Neural-network predictions for materials that may not exist.

crystal & symmetry & case & theory & remark & result \\
\hline
two-layer Ga2Si2O5(OH)4 (bulk space group 1) & - & - & ML-r²SCAN+rVV10 & this method failed a lab check & W_sep 0.371 J m⁻² \\
LaInAg4Pd2Br12 & P2/c & - & ML-HSE06 with spin-orbit coupling where it matters & - & electron effective mass 1.95 m_e \\
amorphous SiSrON (31.3 at.% Si, 12.8 at.% Sr, 16.8 at.% O and 39.1 at.% N) & - & - & ML-r²SCAN+rVV10 & a learned potential made the glass & Young's modulus 123 GPa \\
cubic NbRhCuGa (110) & F-43m & - & ML-r²SCAN+rVV10 & - & ionisation energy 4.52 eV \\
cubic TaZr3 (110) & Fm-3m & - & ML-RPBE & - & energy of sulfur adsorption with the revised Perdew–Burke–Ernzerhof (RPBE) functional -3.36 eV \\
film of pentatungsten trisilicide (110) (I4/mcm) on molybdenum disulfide (0001) (R3m) & - & - & ML-r²SCAN+rVV10 with HSE06 band edges & this method failed a lab check & n-type SBH 0.58 eV \\
monoclinic Cd2US5 (100) & C2/c & - & ML-r2SCAN & - & ionisation energy 5.98 eV \\
triclinic AlPaTiO6 & P-1 & titanium monovacancy (VTi) & ML-r²SCAN with HSE06 band edges & further charges may be stable & transition level ε(+1/0) measured from the VBM 1.24 eV \\
amorphous Si26Se74 & - & - & ML-HSE06 & a learned potential made the glass & estimated energy gap excluding band tails 2.79 eV \\
Sr2BiSbN & P4/mmm & - & ML-HSE06 & - & estimated VBM–CBM gap 0.00 eV \\
SrHf0.25Ge0.75O3/strontium stannate heterojunction, coherently strained to (001)-oriented Sr0.5Pb0.5Zr0.5Sn0.5O3 & - & - & an ML model of a dielectric-dependent hybrid + spin-orbit coupling & this method failed a lab check & conduction band offset Ec(SrSnO3) − Ec(SrHf0.25Ge0.75O3) -0.53 eV \\
amorphous SiYON (25.6 at.% Si, 18.5 at.% Y, 10.1 at.% O and 45.9 at.% N) & - & - & ML-r²SCAN+rVV10 & a learned potential made the glass & formation energy per atom -1.78 eV per atom \\
monoclinic Na2Sr3CeO6 (20-1) & C2/m & - & ML-r2SCAN & - & surface energy γ 0.66 J m⁻² \\
tetragonal ordered Hf0.25Ti0.75O2 & I-42m & oxygen monovacancy (VO), growth conditions most conducive to defect formation & ML-r²SCAN with HSE06 band edges & further charges may be stable & E_form (EF at midgap) -1.60 eV \\
orthorhombic YPtAsO & Imm2 & - & ML-r2SCAN & without LO-TO splitting & maximum zone-center phonon frequency (no LO-TO splitting) 455 cm⁻¹ \\
monoclinic PaTa2B3S12 & C2/c & temperature: 300 & ML-r2SCAN & - & Tr(κL)/3 of the isotopically pure material at room temperature (BTE, r2SCAN functional) 5.1 W/mK \\
triclinic LiCeBi2I6Br5 & P-1 & - & ML-r²SCAN+rVV10 & - & bulk elastic modulus 12.9 GPa \\
barium/β-Ga2O3(100) Schottky contact & - & - & ML-r2SCAN & - & interfacial energy -4.15 J m⁻² \\
Te & Fm-3m & dilute Hf solute & ML-r2SCAN & - & enthalpy of dissolution of the solute from its elemental form -2.11 eV \\
K(110) on V2O5(001) (shcherbinaite structure) & - & - & ML-r²SCAN+rVV10 with HSE06 band edges & - & n-type SBH 0.35 eV \\
film of iridium(001) on strontium fluoride (111) & - & - & ML-r²SCAN+rVV10 & this method failed a lab check & ideal work of separation 0.58 J m⁻² \\
PbMn7O12 & Im-3 & - & ML-r²SCAN+U & - & unscreened plasma frequency 2.75 eV \\
amorphous alumina covered by Ta3W & - & - & ML-r2SCAN & a learned potential made the glass; this method failed a lab check & effective workfunction Φ_eff 3.89 eV \\
cubic Gd3InO6 & Ia-3 & lutetium dopant on a gadolinium site (LuGd), growth conditions most conducive to defect formation & ML-r²SCAN with HSE06 band edges & further charges may be stable & E_form (EF at midgap) 0.19 eV \\